# Estimates from a network trained on simulations for possibly hypothetical materials (not simulated directly)

[ML-HSE06] Fr10Cs5Tl3Br18 (Pm): predicted least direct gap with spin-orbit coupling = 4.02 eV
[ML-r2SCAN] Cr2Ra3Se6 (R-3c): predicted least direct gap with spin-orbit coupling = 0.94 eV
[ML-GW (G0W0@r²SCAN)] HgMg3O4 (Pmn21): predicted least direct gap with spin-orbit coupling = 3.42 eV
[ML-HSE06] Be4HgSe5 (P3m1): predicted least direct gap with spin-orbit coupling = 2.16 eV
[ML-r²SCAN+rVV10] I4SiSr4 (C2/m): predicted least direct gap with spin-orbit coupling = 0.68 eV
[ML-r²SCAN+rVV10] Ag2K2Se4Th (C2/m): predicted least direct gap with spin-orbit coupling = 1.50 eV
[ML-r2SCAN] bismuthyl chloride (P21/c): predicted least direct gap with spin-orbit coupling = 2.97 eV
[ML-r²SCAN+rVV10] Ba3Sr4NpP2S7 (C2/m): predicted least direct gap with spin-orbit coupling = 0.72 eV